Surrogate-model predictions

Q: What does ML-estimated HSE give for the F-Li pair (F$_{\mathrm{O}}$–Li$_{\mathrm{Zr}}$) in hafnium zirconium oxide HfZrO$_4$ [Pc, monoclinic] (long-range-ordered alloy)?
A: The pairing energy (Fermi level in the middle of the gap, positive if bound) is 1.18 eV.

Task: estimate the ML-predicted r²SCAN result for vacancy-assisted diffusion of substitutional Au on Ta sites in rock-salt CTa.
Answer: migration barrier 4.37 eV

Task: estimate the surrogate r²SCAN result for Zr migration by the vacancy mechanism in TiSi2 [Fddd] (C54, on Si's site, paired with a vacancy of Si).
Answer: migration barrier 1.53 eV

Task: estimate the ML-predicted HSE result for the B-B pair (B$_{\mathrm{Ga}}$–B$_{\mathrm{Ga}}$) in beta-Ga$_2$O$_3$ [C2/m, monoclinic].
Answer: pairing energy (B$_{\mathrm{Ga}}^{×}$ + B$_{\mathrm{Ga}}^{×}$ → (B$_{\mathrm{Ga}}$–B$_{\mathrm{Ga}}$)$^{×}$, positive if bound) 0.06 eV

Q: What does ML-HSE give for the Cu-Fe pair (Cu$_{\mathrm{i}}$–Fe$_{\mathrm{i}}$) in wurtzite BeO [P6$_3$mc, hexagonal]?
A: The pairing energy (Fermi level in the middle of the gap, positive if bound) is -0.1 eV.

Q: What does ML-estimated HSE give for a vacancy of O next to interstitial Co in hexagonal La2O3 [P-3m1] (remark: shallow levels aren't counted)?
A: The acceptor ionization energy (0/-1) is 4.64 eV.

Q: What does ML-estimated HSE give for the Ga-Ti pair (Ga$_{\mathrm{B}}$–Ti$_{\mathrm{B}}$) in h-BN [P6$_3$/mmc, hexagonal]?
A: The pairing energy (Ga$_{\mathrm{B}}$′ + Ti$_{\mathrm{B}}$′ → (Ga$_{\mathrm{B}}$–Ti$_{\mathrm{B}}$)′′, positive if bound) is 0.55 eV.

Q: What does ML-r²SCAN give for vanadium interstitial migration in orthorhombic N$_2$OSi$_2$ (q = 0)?
A: The migration barrier is 0.7 eV.

Q: What does estimated HSE give for the P-Ti pair (P$_{\mathrm{O}}$–Ti$_{\mathrm{Ge}}$) in alpha-quartz GeO$_2$ (remark: shallow levels aren't counted)?
A: The (+5/+4) defect level above the top of the valence band is 0.36 eV.

Task: estimate the estimated HSE result for the Na-C pair (Na$_{\mathrm{Al}}$–C$_{\mathrm{i}}$) in sapphire (Al$_2$O$_3$).
Answer: pairing energy (Na$_{\mathrm{Al}}$′′ + C$_{\mathrm{i}}$′ → (Na$_{\mathrm{Al}}$–C$_{\mathrm{i}}$)′′′, positive if bound) -0.33 eV

Q: What does ML-estimated r²SCAN give for Sb interstitial migration in bixbyite O$_3$Sc$_2$ (q = +1)?
A: The migration barrier is 1.31 eV.

Task: estimate the surrogate HSE result for Hf on Ga's site next to Mn on Ga's site in wurtzite GaN [P63mc].
Answer: pairing energy (Hf$_{\mathrm{Ga}}^{•}$ + Mn$_{\mathrm{Ga}}^{•}$ → (Hf$_{\mathrm{Ga}}$–Mn$_{\mathrm{Ga}}$)$^{••}$, positive if bound) -0.23 eV